Surrogate-model predictions for possibly hypothetical materials:

At the ML-HSE06 level, La$_8$GeTe$_4$S$_3$ (R$\bar{3}$m) shows a predicted band gap of 0.00 eV.
According to ML-r²SCAN+rVV10, W(110) on C(001) (diamond structure) (remark: this method failed a lab check) has a work of separation (WoS) of 4.58 J m-2.
According to ML-r2SCAN, HfSc$_2$Al$_4$ (Immm) has a ΔE$_f$ of -0.44 eV/atom.
At the ML-r²SCAN+rVV10 level, Tl$_2$In$_2$SiS$_6$ (I4/mcm) shows a ΔE$_f$ of -0.72 eV/atom.
At the ML-HSE06+SOC level, the In$_{0.1875}$Al$_{0.625}$Ga$_{0.1875}$As/InAlP (In content 75%) heterojunction, (001) orientation, at the in-plane lattice constant of GaAs (remark: this method failed a lab check) shows a valence band offset of In$_{0.1875}$Al$_{0.625}$Ga$_{0.1875}$As with respect to In$_{0.75}$Al$_{0.25}$P of 0.26 eV.
According to ML-r2SCAN, Ac$_2$Mo$_3$O$_{12}$ (C2/c) has an isotopically pure average lattice thermal conductivity at 300 K (r2SCAN, BTE) of 1.28 W m⁻¹ K⁻¹.
At the ML-HSE06 level, the (010) KAlSi$_3$O$_8$ surface (P$\bar{1}$) (from the bulk band edges) shows an ionization potential of 8.11 eV.
At the ML-r2SCAN level, Nb4ReN2 (I4/mmm) shows a plasma frequency ω$_p$ of 4.80 eV.
According to ML-r²SCAN+rVV10 with HSE06 band edges, F-43m BAs(110) on Fd-3m Si(100), fit 2 has a valence band offset of BAs with respect to Si of -0.03 eV.
According to ML-HSE06, the (001) AlAsSe$_3$ surface (C2/m) (from the bulk band edges) has an ionization potential of 5.78 eV.
At the ML-r²SCAN+U and HSE06 level, monoclinic NaCo(SO4)2 (C2/m, no. 12) shows an electronic part of the relative permittivity (ε$_{el}$) of 3.22.
According to ML-r²SCAN+rVV10 with HSE06 band edges, Sb (0001)/SnO$_2$ (110) has an n-type Schottky barrier height of -0.49 eV.
At the ML-HSE06 level, CsV$_2$O$_4$(IO$_3$)$_3$ (Ima2) shows a ΔE$_f$ of -1.13 eV/atom.
According to ML-r2SCAN, the (11$\bar{2}$0) GaInO$_3$ surface (R$\bar{3}$) has an ionization potential of 6.97 eV.
At the ML-r²SCAN+rVV10 level, R-3 La4Ti3O12(10-14) on P4/mmm CoPt(001) (remark: this method failed a lab check) shows a work of interfacial separation of 1.89 J m-2.
According to ML-r²SCAN+rVV10, Y$_8$CAs$_3$S$_3$ (R$\bar{3}$m) has a modulus of elasticity in shear of 58 GPa.
According to ML-r2SCAN, Mg$_5$Ta$_2$Ti$_4$Nb$_2$C$_6$ (C2/c) has a plasma frequency ω$_p$ of 2.73 eV.
At the ML-r2SCAN level, CsCe$_4$CuO$_4$(SeO$_3$)$_2$ (I$\bar{4}$2m) shows a predicted band gap of 0.12 eV.
According to ML-HSE06, NaEu(NH2)3 (Pma2) has a predicted band gap of 1.50 eV.
At the ML-r²SCAN+rVV10 level, a film of tetragonal MnPt (001) on tetragonal ZrH$_2$ (101) (remark: this method failed a lab check) shows a work of interfacial separation of 3.14 J m-2.
At the ML-r2SCAN level, the (0 0 1) face of triclinic NaMnW2O8 (P-1, no. 2) shows a surface energy σ of 0.43 J m-2.
According to ML-HSEsol, SiSeBr$_2$ (C2/c) has a predicted band gap of 3.83 eV.
At the ML-r2SCAN level, largely disordered Nb3Ba on amorphous Al2O3 (remark: a learned potential made the glass) shows a work of adhesion W$_{ad}$ for rigid separation of 2.94 J m-2.
According to an ML model of a dielectric-dependent hybrid+SOC, PbZr0.25Ti0.75O3/CaZr0.75Ti0.25O3 on NaNbO3(001) (remark: this method failed a lab check) has a valence band offset of PbZr$_{0.25}$Ti$_{0.75}$O$_3$ with respect to CaZr$_{0.75}$Ti$_{0.25}$O$_3$ of 1.47 eV.